Approximate values from a learned model for possibly hypothetical materials (not simulated directly):

Within ML-DFT (r2SCAN), intermetallic Mn3Pt4Ga in I4/mmm is found to have a formation energy of -0.73 eV per atom.
The (001) surface plane of Zn12Ge5O21(SeO3) in P1 was studied in ML-DFT (r2SCAN), where its surface energy equals 0.82 J/m².
Within ML-hybrid DFT (HSE06), Mo12Se7S16O in P4_1 is found to have an estimated band gap of 1.15 eV.
Within ML-DFT (r2SCAN), the cadmium zinc tungsten oxide CdZn11W12O48 in C2 is found to have an estimated band gap of 3.18 eV.
amorphous La48Si40Ti12 oxide was studied in ML-DFT (r2SCAN) (remark: a learned potential made the glass), where its formation energy equals -3.39 eV/atom.
a film of hcp Os(10-10) on orthorhombic Ba3P4(010) was studied in ML-r²SCAN+rVV10 with HSE06 band edges (remark: this method failed a lab check), where its electron barrier equals 0.46 eV.
the strontium aluminum oxide Sr3Al2O6 in R3 was studied in ML-DFT (r2SCAN), where its mean electron effective mass equals 0.46 electron masses.
Within ML-r²SCAN with HSE06 band edges, a Mo-for-vanadium substitution in vanadium zinc silver oxide V2Zn5Ag2O13 in P4_332 (remark: further charges may be stable) is found to have a transition level above valence band (+1/0) of 1.94 eV.
Within ML-r²SCAN+rVV10, the (010) surface plane of CsNaSc6O4N4 in C222 is found to have an ionization potential of 1.21 eV.
The (111) surface plane of yttrium bromide YBr2 in F-43m was studied in ML-r²SCAN+D4, where its surface energy equals 0.17 J/m².
Mg3Zr in contact with amorphous HfO2 was studied in ML-DFT (r2SCAN) (remark: a learned potential made the glass), where its unrelaxed work of separation equals 1.94 J/m².
Within ML-r²SCAN+U+rVV10, Fe3TaO7 in C2/m is found to have a bulk modulus of 151 GPa.
A neutral vacant Rh site in rhodium molybdenum silicide RhMoSi in Pnma (rhodium chemical potential at its upper limit) was studied in ML-DFT (r2SCAN), where its formation energy equals 2.47 eV.
Within ML-r²SCAN+rVV10 with HSE06 band edges, the Co(0001)–monolayer MoSi2N4 interface (remark: this method failed a lab check) is found to have an electron barrier of 0.40 eV.
Fe4As6ON12 in I-43m was studied in ML-DFT (r2SCAN), where its estimated band gap equals 0.75 eV.
Within ML-DFT (r2SCAN), C18H28N2O9 in C2 is found to have a mean lattice thermal conductivity with one isotope of each element at 300 K by the Boltzmann equation in r2SCAN of 1.27 W/(m K).
Within ML-r²SCAN+D3, non-crystalline Ge21Si16Se63 (at.%) (remark: a learned potential made the glass) is found to have a formation energy of -0.28 eV/atom.
Within ML-r²SCAN+rVV10, the (14-50) surface plane of ScGeS3 in R-3 is found to have a surface energy of 0.51 J/m².
Within ML-r²SCAN+rVV10, ZnAlAsS in R3m is found to have a formation energy of -0.77 eV per atom.
SrCaY4Mn2N8 in P-3m1 was studied in ML-hybrid DFT (HSE06), where its estimated band gap equals 0.54 eV.
The Li interstitial in magnesium vanadium oxide MgV2O6 in Pbcn (growth conditions giving the lowest defect formation energy) was studied in ML-r²SCAN with HSE06 band edges (remark: further charges may be stable), where its formation energy with Fermi level in mid gap equals 0.23 eV.
The (110) surface plane of bismuth aluminum oxide Bi3Al5O12 in Ia-3d was studied in ML-DFT (r2SCAN), where its ionization potential equals 5.93 eV.
Within ML-DFT (r2SCAN), the lanthanum platinum oxide La4Pt6O19 in Pmma is found to have a formation energy of -1.74 eV per atom.
Within ML-hybrid DFT (HSE06), PtGeAsTe in Pmn2_1 is found to have an estimated band gap of 0.00 eV.
NiSnP2S6 in R3 was studied in ML-r²SCAN+rVV10, where its formation energy equals -0.35 eV per atom.
The (10-11) surface of Ir3AsS7 in R3 was studied in an ML model of the study of adsorption in HSE06+D4 (starting from r²SCAN's structures), where its adsorption energy of OH by HSE06+D4 equals -0.14 eV.
Within ML-RPBE, the (201) surface plane of chromium manganese arsenide CrMnAs2 in P2_1/m is found to have an adsorption energy of CO by RPBE of -0.99 eV.
the cesium dysprosium copper sulfide CsDy2Cu3S5 in P1 was studied in ML-HSE06+D3, where its formation energy equals -1.45 eV per atom.
Within ML-DFT (r2SCAN), Al14Zn2Fe12Si9Ge3Ru24 in R-3m is found to have a formation energy of -0.50 eV per atom.
Within ML-DFT (r2SCAN), non-crystalline (In2O3)0.667(SiO2)0.154(ZnO)0.137(Nb2O5)0.043 (remark: a learned potential made the glass) is found to have a static dielectric constant of 15.7.
Within ML-r²SCAN+rVV10 with HSE06 band edges, Te vacancy in CdTe in P63mc (in the growth that favours it most) (remark: further charges may be stable) is found to have a formation energy with Fermi level in mid gap of 1.70 eV.
Gd on Na's site in NaLi2AcAs2 in P-3m1 was studied in ML-DD-RSH-CAM (remark: further charges may be stable; 4f levels left out), where its transition level above valence band (0/-1) equals 1.58 eV.